Approximate values from a learned model (not first-principles results).

When BaRhSb in No. 109 is calculated with ML-DFT-r2SCAN, the wavelength (dip in reflectance) is 551 nm.

We ran ML-DFT-r2SCAN on Ba<sub>2</sub>ZnGa<sub>2</sub>Cu<sub>6</sub>Ni<sub>4</sub> in No. 115 and found that its wavelength (dip in reflectance) is 483 nm.

When OsIr<sub>2</sub>Ga in No. 225 is calculated with ML-DFT-r2SCAN, the wavelength (dip in reflectance) is 533 nm.

We ran ML-DFT-r2SCAN on Ca<sub>3</sub>ZnAl<sub>3</sub> in No. 12 and found that its wavelength (dip in reflectance) is 474 nm.

We ran ML-DFT-r2SCAN on Ca<sub>4</sub>Ga<sub>3</sub>Sn<sub>4</sub>IrRh<sub>6</sub> in No. 65 and found that its wavelength (dip in reflectance) is 515 nm.

When Sr4Zn in Pm-3m is calculated with ML-DFT-r2SCAN, the wavelength (dip in reflectance) is 461 nm.

When MgWPt<sub>6</sub> in No. 123 is calculated with ML-DFT-r2SCAN, the wavelength (dip in reflectance) is 610 nm.

We ran ML-DFT-r2SCAN on YbAu<sub>3</sub>Ga<sub>7</sub> in No. 167 and found that its wavelength (dip in reflectance) is 599 nm.

When Ti2Ni4Mg3 in C2/m is calculated with ML-DFT-r2SCAN, the wavelength (dip in reflectance) is 561 nm.

We ran ML-DFT-r2SCAN on Y<sub>2</sub>CrAlNi in No. 123 and found that its wavelength (dip in reflectance) is 486 nm.

When ScBiSb in No. 12 is calculated with ML-r2SCAN+rVV10, the wavelength (dip in reflectance) is 559 nm.

We ran ML-DFT-r2SCAN on MgHfCu in No. 62 and found that its wavelength (dip in reflectance) is 464 nm.

When La<sub>4</sub>Ti<sub>3</sub>Zn<sub>4</sub>AgIr<sub>3</sub>Pt in No. 6 is calculated with ML-DFT-r2SCAN, the wavelength (dip in reflectance) is 479 nm.

We ran ML-r2SCAN+rVV10 on SrZrSe<sub>3</sub> (strontium zirconium selenide) in No. 194 and found that its wavelength (dip in reflectance) is 533 nm.

We ran ML-DFT-r2SCAN on Nb<sub>2</sub>CrIr<sub>9</sub> in No. 123 and found that its wavelength (dip in reflectance) is 655 nm.

We ran ML-r2SCAN+rVV10 on AgSb<sub>3</sub>Te<sub>2</sub> in No. 164 and found that its wavelength (dip in reflectance) is 607 nm.

We ran ML-DFT-r2SCAN on MgZrPtPd in No. 216 and found that its wavelength (dip in reflectance) is 481 nm.

We ran ML-DFT-r2SCAN on MgYGeCu in No. 216 and found that its wavelength (dip in reflectance) is 654 nm.

We ran ML-DFT-r2SCAN on Mg<sub>6</sub>AuSn<sub>5</sub> in No. 162 and found that its wavelength (dip in reflectance) is 491 nm.

When Mn<sub>2</sub>CrTi in No. 225 is calculated with ML-DFT-r2SCAN, the wavelength (dip in reflectance) is 488 nm.

We ran ML-DFT-r2SCAN on SrMnRu2Ge in P4/mmm and found that its wavelength (dip in reflectance) is 500 nm.

We ran ML-DFT-r2SCAN on Ti6NiTe2 in P-62m and found that its wavelength (dip in reflectance) is 489 nm.

When Ba<sub>12</sub>Y<sub>18</sub>Ag<sub>5</sub>Rh<sub>5</sub> in No. 123 is calculated with ML-DFT-r2SCAN, the wavelength (dip in reflectance) is 471 nm.

We ran ML-DFT-r2SCAN on Sc<sub>3</sub>Rh<sub>2</sub>AgGa<sub>3</sub> in No. 189 and found that its wavelength (dip in reflectance) is 555 nm.